{"formula": "TaNiPd2", "sg": "Pmmn", "case": "(010) surface", "xc": "an ML model of the study of adsorption in HSE06 (starting from r2SCAN's structures)", "hybrid-DFT (HSE06) adsorption energy for *O [eV]": -1.09}
{"formula": "FeIr6Ga5", "sg": "Immm", "case": "(001) surface", "xc": "ML-RPBE", "sulfur adsorption energy calculated with the RPBE functional [eV]": -1.22}
{"formula": "Rh5IrSe8", "sg": "P2", "case": "(010) surface", "xc": "ML-r2SCAN meta-GGA", "r²SCAN adsorption energy of CO [eV]": -1.78}
{"formula": "PtAs3", "sg": "P4/nmm", "case": "(001) surface", "xc": "ML-RPBE", "*CO adsorption energy ΔE from RPBE [eV]": -0.03}
{"formula": "Mo2SbSe2", "sg": "P21/m", "case": "(101) surface", "xc": "ML-RPBE", "sulfur adsorption energy calculated with the RPBE functional [eV]": -0.13}
{"formula": "Ba3SrGe2", "sg": "P-62m", "case": "(11-21) surface", "xc": "ML-RPBE", "nitrogen adsorption energy calculated with the RPBE functional [eV]": -0.30}
{"formula": "Nb3Pt8Al", "sg": "R3m", "case": "(0001) surface", "xc": "an ML model of the study of adsorption in HSE06+D4 (starting from r2SCAN+rVV10's structures)", "H adsorption energy (HSE06+D4) [eV]": -0.60}
{"formula": "ZrNiFe2", "sg": "Cmcm", "case": "(010) surface", "xc": "ML-RPBE", "sulfur adsorption energy calculated with the RPBE functional [eV]": -2.79}
{"formula": "V4MnGa", "sg": "P4/mmm", "case": "(101) surface", "xc": "ML-r2SCAN meta-GGA", "r²SCAN adsorption energy of NH3 [eV]": -1.14}
{"formula": "Ba3Sr3Ac4U2As12", "sg": "C2/m", "case": "(100) surface", "xc": "ML-RPBE", "nitrogen adsorption energy calculated with the RPBE functional [eV]": 0.45}
{"formula": "WAlGa", "sg": "Fdd2", "case": "(010) surface", "xc": "ML-RPBE", "oxygen adsorption energy calculated with the RPBE functional [eV]": -0.90}
{"formula": "RuSn", "sg": "Pm-3m", "case": "(110) surface", "xc": "ML-r2SCAN meta-GGA", "r2SCAN-calculated fluorine adsorption energy ΔE_F [eV]": -0.18}
{"formula": "LaNiP", "sg": "P63/mmc", "case": "(10-11) surface", "xc": "ML-r2SCAN meta-GGA", "r²SCAN adsorption energy of NH3 [eV]": -1.07}
{"formula": "K5Br", "sg": "P-3m1", "case": "(01-11) surface", "xc": "an ML model of the study of adsorption in HSE06+D4 (starting from r2SCAN's structures)", "H adsorption energy (HSE06+D4) [eV]": -0.05}
{"formula": "Ru2WO6", "sg": "Pbcn", "case": "(010) surface", "xc": "ML-RPBE", "nitrogen adsorption energy calculated with the RPBE functional [eV]": 0.91}
{"formula": "Zr4GeSi7", "sg": "P-1", "case": "(11-2) surface", "xc": "ML-r2SCAN meta-GGA", "r2SCAN-calculated fluorine adsorption energy ΔE_F [eV]": -1.84}
{"formula": "Ag3Au2In", "sg": "Pmmm", "case": "(112) surface", "xc": "ML-RPBE", "sulfur adsorption energy calculated with the RPBE functional [eV]": -0.25}
{"formula": "TiNb2Au", "sg": "Cmmm", "case": "(001) surface", "xc": "an ML model of the study of adsorption in HSE06 (starting from r2SCAN's structures)", "ΔE_ads(CH3) at the HSE06 level [eV]": 0.18}
{"formula": "Zr2NbZn6", "sg": "P6/mmm", "case": "(10-11) surface", "xc": "ML-r2SCAN meta-GGA", "r2SCAN-calculated oxygen adsorption energy ΔE_O [eV]": -2.12}
{"formula": "Ti2RhAl3", "sg": "P63/mmc", "case": "(11-28) surface", "xc": "ML-RPBE", "*CO adsorption energy ΔE from RPBE [eV]": -1.91}
{"formula": "CaSm2NiS5", "sg": "I4/mcm", "case": "(110) surface", "xc": "ML-BEEF-vdW, on RPBE's structures", "H adsorption energy (BEEF-vdW) [eV]": -0.11}
{"formula": "BiGeSe3", "sg": "P-31m", "case": "(0001) surface", "xc": "ML-RPBE", "nitrogen adsorption energy calculated with the RPBE functional [eV]": 2.51}
{"formula": "ScBe2", "sg": "P6/mmm", "case": "(20-21) surface", "xc": "ML-RPBE", "nitrogen adsorption energy calculated with the RPBE functional [eV]": -2.41}
{"formula": "La5Ge2Si", "sg": "I4/mcm", "case": "(213) surface", "xc": "ML-RPBE", "hydrogen adsorption energy calculated with the RPBE functional [eV]": -0.86}